Estimated by a model fitted to DFT

Ca(001) on PbO(001) (litharge structure) was studied in ML-r²SCAN+rVV10 (remark: this method failed a lab check: a work of adhesion's change between two substrates), where its work of separation equals 0.46 J/m².
Within ML-r²SCAN+rVV10, cubic VFeSb(110) with an orthorhombic LaLuO₃(100) overlayer is found to have a work of separation of 2.14 J/m².
1T-PtTe₂(0001) with a tetragonal NbP(101) overlayer was studied in ML-r²SCAN+rVV10, where its work of separation equals 1.14 J/m².
WC-type ZrTe(112̄0) with a tetragonal Y₂BiO₂(001) overlayer was studied in ML-r²SCAN+rVV10, where its work of separation equals 1.58 J/m².
Within ML-r²SCAN+rVV10, rhombohedral LaAlO₃(011̄2) with a tetragonal Cu₂ZnGeSe₄(001) overlayer is found to have a work of separation of 1.32 J/m².
tetragonal BaO₂(001) with a B2 TmTl(111) overlayer was studied in ML-r²SCAN+rVV10 (remark: this method failed a lab check: work of separation), where its work of separation equals 2.53 J/m².
Within ML-r²SCAN+rVV10, trigonal SrGeTeO₆(0001) with a hexagonal Na₃P(101̄0) overlayer is found to have a work of separation of 1.3 J/m².
cubic Co₃O₄(110) with an orthorhombic CaSnO₃(100) overlayer was studied in ML-r²SCAN+rVV10, where its work of separation equals 2.71 J/m².
Within ML-r²SCAN+rVV10, tetragonal BiOF(001) with a monoclinic NbTe₂(201̄) overlayer (remark: this method failed a lab check: work of separation) is found to have a work of separation of 0.31 J/m².
Within ML-r²SCAN+rVV10, Fddd Ag2SO4(011) on Pm-3m CsPbF3(110) is found to have a work of separation of 0.54 J/m².
monoclinic Nb₆C₅(021) with a cubic BaNbO₃(110) overlayer was studied in ML-r²SCAN+rVV10, where its work of separation equals 1.74 J/m².
Within ML-r²SCAN+rVV10, P63/mmc Re(0001) on Pm-3m PrB6(111) is found to have a work of separation of 3.35 J/m².
a Ta(110)/Sn-terminated 211 MAX-structured Zr₂SnC(0001) stack was studied in ML-r²SCAN+rVV10 (remark: this method has passed no lab check, and failed one on pairs that react), where its work of separation equals 3.67 J/m².
rhombohedral CuFeO₂(011̄2) with a trigonal Ag₂F(011̄1) overlayer was studied in ML-r²SCAN+rVV10 (remark: this method failed a lab check: work of separation), where its work of separation equals 1.63 J/m².
Pd(001) on Ti-ended TiB2(0001) (aluminium diboride structure) was studied in ML-r²SCAN+rVV10 (remark: this method has passed no lab check, and failed one on pairs that react), where its work of separation equals 6.08 J/m².
Within ML-r²SCAN+rVV10, CuAu(101) on MoN(10−10) (δ-MoN structure) (remark: this method has passed no lab check, and failed one on pairs that react) is found to have a work of separation of 2.17 J/m².
Within ML-r²SCAN+rVV10, Pm-3m LaPd3(110) on Fm-3m Au(100) is found to have a work of separation of 2.89 J/m².
cation-ordered rock-salt Li₃NbO₄(110) with a tetragonal CdGeAs₂(110) overlayer was studied in ML-r²SCAN+rVV10, where its work of separation equals 0.61 J/m².
tetragonal Bi₂O₂Se(103) with a tetragonal Sm₂O₂Te(103) overlayer was studied in ML-r²SCAN+rVV10, where its work of separation equals 1.38 J/m².
B1 HoN(100) with a trigonal GaAsO₄(011̄2) overlayer was studied in ML-r²SCAN+rVV10, where its work of separation equals 1.41 J/m².
Within ML-r²SCAN+rVV10, orthorhombic SrZrO₃(001) with a hexagonal PdTe(101̄0) overlayer (remark: this method failed a lab check: work of separation) is found to have a work of separation of 0.66 J/m².
413 MAX phase AlTi₄N₃(0001) with a hexagonal V₂AlC(0001) overlayer was studied in ML-r²SCAN+rVV10, where its work of separation equals 5.63 J/m².
Within ML-r²SCAN+rVV10, cubic Cs₂TeBr₆(111) with a hexagonal BaAgP(0001) overlayer is found to have a work of separation of 0.77 J/m².
Within ML-r²SCAN+rVV10, orthorhombic perovskite YScO₃(100) with an orthorhombic ZrGe₂(010) overlayer (remark: this method failed a lab check: work of separation) is found to have a work of separation of 1.39 J/m².
Within ML-r²SCAN+rVV10, wurtzite-stannite Cu₂MgSiS₄(010) with a tetragonal MoO₂(100) overlayer (remark: this method failed a lab check: work of separation) is found to have a work of separation of 0.3 J/m².
P6/mmm NbAu2(10-10) on Pm-3m YbHg(110) was studied in ML-r²SCAN+rVV10, where its work of separation equals 2.65 J/m².
Within ML-r²SCAN+rVV10, tetragonal CuInSe₂(110) with a body-centered cubic Na(110) overlayer (remark: this method failed a lab check: work of separation) is found to have a work of separation of 1.23 J/m².
tetragonal SnO₂(110) with an orthorhombic Nb₃B₄(001) overlayer was studied in ML-r²SCAN+rVV10 (remark: this method failed a lab check: work of separation), where its work of separation equals 3.27 J/m².
I4/mmm TaNi2(112) on Im-3m Li(100) was studied in ML-r²SCAN+rVV10, where its work of separation equals 2.51 J/m².
wurtzite-stannite Cu₂HgSiS₄(010) with a face-centered cubic Au(110) overlayer was studied in ML-r²SCAN+rVV10 (remark: this method failed a lab check: work of separation), where its work of separation equals 0.92 J/m².
Within ML-r²SCAN+rVV10, rhombohedral ZnGeO₃(0001) with a corundum-type Mg₄Nb₂O₉(0001) overlayer is found to have a work of separation of 2.33 J/m².
NaCl-type KI(110) with a face-centered cubic Al(111) overlayer was studied in ML-r²SCAN+rVV10 (remark: this method failed a lab check: work of separation), where its work of separation equals 0.28 J/m².